Machine-learning estimates, not calculations

Task: estimate the surrogate HSE06 result for Ca on Al's site next to Sc on Al's site in wurtzite AlN in P63mc.
Answer: binding energy (positive if they attract) (Fermi level at the conduction band's bottom) -0.04 eV

Task: estimate the estimated HSE06 result for a defect pair of silver at a substitutional site and the carbon interstitial in Si.
Answer: binding energy (positive if they attract) (Fermi level at mid-gap) 1.44 eV

Task: estimate the estimated HSE06 result for a defect pair of a carbon dopant on an aluminum site and the copper interstitial in corundum (Al2O3).
Answer: binding energy (positive if they attract) (between neutral defects) 5.49 eV

Q: What does estimated HSE06 give for Nb on Zr's site next to interstitial Be in monoclinic ZrO2 in P21/c?
A: The binding energy (positive if they attract) (Nb_Zr(-1) + Be_i(0) → Nb_Zr–Be_i(-1)) is 0.3 eV.

Q: What does surrogate HSE06 give for a defect pair of a zinc dopant on a silicon site and the potassium interstitial in beta-Si3N4?
A: The binding energy (positive if they attract) (Fermi level at mid-gap) is 1.64 eV.

Q: What does ML-HSE06 give for Fe on Ge's site next to N on O's site in alpha-quartz GeO2 in P3121?
A: The binding energy (positive if they attract) (Fe_Ge(0) + N_O(0) → Fe_Ge–N_O(0)) is 0.73 eV.

Task: estimate the ML-HSE06 result for Cl on N's site next to Mn on Ga's site in wurtzite GaN in P63mc.
Answer: binding energy (positive if they attract) (between neutral defects) 2.79 eV

Q: What does estimated HSE06 give for a defect pair of a carbon dopant on an oxygen site and a fluorine dopant on an oxygen site in rutile SnO2?
A: The binding energy (positive if they attract) (Fermi level at mid-gap) is -0.44 eV.

Task: estimate the surrogate HSE06 result for a defect pair of the copper interstitial and the copper interstitial in α-quartz SiO2 in P3221.
Answer: binding energy (positive if they attract) (Cu_i(-1) + Cu_i(+1) → Cu_i–Cu_i(0)) 2.58 eV

Task: estimate the ML-HSE06 result for Ag on Mg's site next to B on Mg's site in MgO in Fm-3m.
Answer: binding energy (positive if they attract) (Ag_Mg(-1) + B_Mg(+1) → Ag_Mg–B_Mg(0)) 1.02 eV

Q: What does ML-predicted HSE06 give for a defect pair of an antimony dopant on a silicon site and a tantalum dopant on a silicon site in HfSiO4 in I41/amd?
A: The binding energy (positive if they attract) (Sb_Si(+1) + Ta_Si(+1) → Sb_Si–Ta_Si(+2)) is -0.26 eV.

Q: What does estimated HSE06 give for a defect pair of a lanthanum dopant on a zinc site and the lithium interstitial in ZnO?
A: The binding energy (positive if they attract) (La_Zn(+1) + Li_i(+1) → La_Zn–Li_i(+2)) is -0.37 eV.

Task: estimate the ML-HSE06 result for a defect pair of a silicon dopant on an oxygen site and a zinc dopant on an indium site in bixbyite In2O3.
Answer: binding energy (positive if they attract) (Si_O(+4) + Zn_In(-1) → Si_O–Zn_In(+3)) 3.08 eV

Q: What does ML-predicted HSE06 give for a defect pair of an aluminum dopant on a tin site and a fluorine dopant on an oxygen site in α-SnO in P4/nmm?
A: The binding energy (positive if they attract) (Fermi level at the conduction band's bottom) is 0.39 eV.

Q: What does surrogate HSE06 give for Mg on W's site next to a vacancy of W in 2H-WSe2 in P63/mmc?
A: The binding energy (positive if they attract) (Fermi level at mid-gap) is 1.32 eV.

Task: estimate the ML-predicted HSE06 result for a defect pair of a boron dopant on a silicon site and a vanadium dopant on a carbon site in 4H-SiC in P63mc.
Answer: binding energy (positive if they attract) (B_Si(0) + vanadium_C(+1) → B_Si–vanadium_C(+1)) 2.36 eV